- AgAs2NaTh (P3m1, trigonal), As vacancy (V_As): ML-r2SCAN with HSE06 band edges (remark: further charges may be stable) transition level above valence band (0/-1) 1.22 eV
- Al0.5La0.5O1.29N0.14/monolayer MoS2: ML-r2SCAN with hybrid band edges (remark: a learned potential made the glass; this method failed a lab check) electron barrier 3.17 eV
- Mg2Se2SrTe (Cmc21, orthorhombic), interstitial Se diffusion, path: the easiest: ML-HSE06 on a learned potential's paths migration barrier 0.45 eV
- hexagonal C (0001)/Th3N4 (0001) interface: ML-r2SCAN+rVV10 with HSE06 band edges (remark: this method failed a lab check) electron barrier 1.84 eV
- TbZnAsO (P4/nmm): ML-r²SCAN electronic permittivity by r2SCAN 8.9
- Ge2N2O2Zn (R-3m, rhombohedral): ML-HSE06+D3 formation energy -0.84 eV/atom
- AsPd (P63/mmc, hexagonal), (10-10) slab: ML-GGA-PBEsol surface energy 0.78 J/m2
- AlSn2 (I4/mcm): ML-r²SCAN formation energy 0.20 eV/atom
- PtTe2/monolayer SnSe2 junction: ML-r2SCAN+rVV10 with HSE06 band edges (remark: this method failed a lab check) electron barrier 0.15 eV
- Mn2GeSi (P21): ML-r²SCAN shear modulus 89 GPa
- amorphous Ti0.6Ca0.4O1.6 on Si: ML-r2SCAN with hybrid band edges (remark: a learned potential made the glass; this method failed a lab check) electron barrier 0.71 eV
- As5Cd2LaP2Si3 (P1, triclinic): ML-HSE electronic permittivity 11.5
- FeOF (P2/m): ML-r2SCAN+U and HSE06 static dielectric constant 13.3
- CMo2 (R3m, rhombohedral), (11-23) slab: ML-r²SCAN surface energy 2.70 J/m2
- Si0.6La0.4O1.8/InGaAs2: ML-r2SCAN with hybrid band edges (remark: a learned potential made the glass; this method failed a lab check) electron barrier 3.81 eV
- fcc Cr, dilute Cu impurity: ML-r²SCAN heat of solution from its element 0.78 eV